Estimated by a model fitted to DFT

- trigonal CaMg2As2 (10-11)/rhombohedral MgAl2Se4 (0001) junction: ML-estimated r²SCAN+rVV10 work of separation (WoS) 0.25 J m-2
- orthorhombic TiGe2 (010)/hexagonal VB2 (10-12) junction: ML-estimated r²SCAN+rVV10 work of separation (WoS) 3.01 J m-2
- NiAs-type RhTe (10-10)/hexagonal Ta4AlC3 (0001) junction: ML-estimated r²SCAN+rVV10 work of separation (WoS) 3.24 J m-2
- cubic Y2Ti2O7 (110)/cubic SrCl2 (110) junction: ML-estimated r²SCAN+rVV10 work of separation (WoS) 0.72 J m-2
- hexagonal PtSb (10-10)/cubic SrPd2 (100) junction: ML-estimated r²SCAN+rVV10 work of separation (WoS) 2.04 J m-2
- I-42d CuInS2(101) on Fm-3m RbH(110): ML-estimated r²SCAN+rVV10 work of separation (WoS) 1.12 J m-2
- orthorhombic PtGe (001)/cubic GaP (100) junction: ML-estimated r²SCAN+rVV10 (remark: this method failed a lab check: work of separation) work of separation (WoS) 1.5 J m-2
- rhombohedral Ni3Se2 (01-12)/cubic CdSe (100) junction: ML-estimated r²SCAN+rVV10 (remark: this method failed a lab check: work of separation) work of separation (WoS) 1.18 J m-2
- tetragonal Zr5Te4 (110)/cubic BaF2 (111) junction: ML-estimated r²SCAN+rVV10 (remark: this method failed a lab check: work of separation) work of separation (WoS) 0.65 J m-2
- tetragonal TiAl3 (001)/MgCu2-type HfMo2 (100) junction: ML-estimated r²SCAN+rVV10 work of separation (WoS) 4.36 J m-2
- orthorhombic HfSi2 (010)/trigonal SrZn2P2 (0001) junction: ML-estimated r²SCAN+rVV10 (remark: this method failed a lab check: work of separation) work of separation (WoS) 2.29 J m-2
- La (001) coating on Ni2Si (101): ML-estimated r²SCAN+rVV10 (remark: this method has passed no lab check, and failed one on pairs that react) interfacial cleavage energy 3.18 J m-2
- body-centered cubic Na (111)/face-centered cubic Pt (100) junction: ML-estimated r²SCAN+rVV10 work of separation (WoS) 2.47 J m-2
- monoclinic Pt3Si (110)/hexagonal Zr (0001) junction: ML-estimated r²SCAN+rVV10 work of separation (WoS) 5.15 J m-2
- Zr (0001) coating on MoO2 (100): ML-estimated r²SCAN+rVV10 (remark: this method has passed no lab check, and failed one on pairs that react) interfacial cleavage energy 3.74 J m-2
- cubic LaPd3 (110)/face-centered cubic Pd (100) junction: ML-estimated r²SCAN+rVV10 work of separation (WoS) 3.39 J m-2
- orthorhombic LaRh (001)/cubic V3Ge (111) junction: ML-estimated r²SCAN+rVV10 work of separation (WoS) 3.16 J m-2
- hexagonal Zr (10-11)/tetragonal MgF2 (110) junction: ML-estimated r²SCAN+rVV10 (remark: this method failed a lab check: work of separation) work of separation (WoS) 1.05 J m-2
- Pnma Ir3Si4(100) on Imm2 Cu2GeTe3(010): ML-estimated r²SCAN+rVV10 work of separation (WoS) 1.52 J m-2
- tetragonal MgSiAs2 (101)/orthorhombic BaZnF4 (010) junction: ML-estimated r²SCAN+rVV10 work of separation (WoS) 0.63 J m-2
- TaN (10-11) (P-6m2)/hexagonal AuSn (0001) junction: ML-estimated r²SCAN+rVV10 work of separation (WoS) 3.2 J m-2
- orthorhombic Pd2B (010)/orthorhombic SrSn (010) junction: ML-estimated r²SCAN+rVV10 work of separation (WoS) 2.12 J m-2
- tetragonal CdSiAs2 (101)/cubic perovskite KTaO3 (110) junction: ML-estimated r²SCAN+rVV10 work of separation (WoS) 0.74 J m-2
- face-centered cubic Pd (110)/tetragonal PaAs2 (001) junction: ML-estimated r²SCAN+rVV10 work of separation (WoS) 3.19 J m-2
- Fm-3m TbAs(100) on I4/mcm V5Si3(100): ML-estimated r²SCAN+rVV10 work of separation (WoS) 2.62 J m-2
- body-centered cubic Na (110)/monoclinic ZrO2 (111) junction: ML-estimated r²SCAN+rVV10 (remark: this method failed a lab check: work of separation) work of separation (WoS) 0.67 J m-2
- hexagonal PtSb (10-11)/monoclinic NdPO4 (010) junction: ML-estimated r²SCAN+rVV10 (remark: this method failed a lab check: work of separation) work of separation (WoS) 0.48 J m-2
- Sn(100) on BaO(110) (rock salt structure): ML-estimated r²SCAN+rVV10 (remark: this method failed a lab check: a work of adhesion's change between two substrates) interfacial cleavage energy 1.02 J m-2
- hexagonal Hf5Si3 (10-11)/orthorhombic WTe2 (001) junction: ML-estimated r²SCAN+rVV10 work of separation (WoS) 1.26 J m-2
- tetragonal SrGa4 (101)/hexagonal ScAl3C3 (0001) junction: ML-estimated r²SCAN+rVV10 (remark: this method failed a lab check: work of separation) work of separation (WoS) 2.39 J m-2
- monoclinic LaTaO4 (001)/trigonal SrMg2Bi2 (10-11) junction: ML-estimated r²SCAN+rVV10 work of separation (WoS) 0.99 J m-2
- Fm-3m LiF(100) on I-42d ZnGeAs2(100): ML-estimated r²SCAN+rVV10 work of separation (WoS) 0.16 J m-2